Machine-learning estimates for materials that may not exist (not first-principles results):

[ML-r²SCAN+rVV10] NaSb2Te2Pb2Se5 [P-1, #2]: effective mass (holes) = 0.67 m_e
[ML-r2SCAN] HfO(SeO3) [Pnma]: effective mass (holes) = 2.36 m_e
[ML-r²SCAN+rVV10] Si3H2F3N [P2_12_12_1, #19]: effective mass (holes) = 2.06 m_e
[ML-r2SCAN] RbTl5O8 [C2/m, #12]: effective mass (holes) = 3.13 m_e
[ML-r2SCAN] BiIn24Al7N32 [P1, #1]: effective mass (holes) = 2.09 m_e
[ML-r²SCAN+U] Ba2VZrO6 [I4/mmm, #139]: effective mass (holes) = 4.7 m_e
[ML-r²SCAN+rVV10] FrTaCl6 [C2/c, #15]: effective mass (holes) = 6.7 m_e
[ML-r2SCAN] Mg3Ga3Zr2TaO14 [P321, #150]: effective mass (holes) = 5.2 m_e
[ML-r2SCAN] Sc7Zn17Cu7S2O37 [P1, #1]: effective mass (holes) = 10.2 m_e
[ML-r2SCAN] CsAsN2 [C2/c, #15]: effective mass (holes) = 3.4 m_e
[ML-r²SCAN+U] BaCr2(SeO3)4 [P-1, #2]: effective mass (holes) = 8.7 m_e
[ML-r²SCAN+rVV10] C8H10CdK2N2 [C2/c, #15]: effective mass (holes) = 4.4 m_e
[ML-r2SCAN] Ba2PtThO6 [Fm-3m, #225]: effective mass (holes) = 2.30 m_e
[ML-r2SCAN] Ca2AgWO6 [P1, #1]: effective mass (holes) = 5.0 m_e
[ML-HSE06 with spin-orbit coupling where it matters, averaged at 300 K, over all directions] C14H16N2OS [P2_1, #4], carriers: holes: average effective mass of holes with the HSE06 hybrid functional = 8.6 m_e
[ML-r²SCAN+rVV10] RbLiCeH6 [P-31c, #163]: effective mass (holes) = 3.04 m_e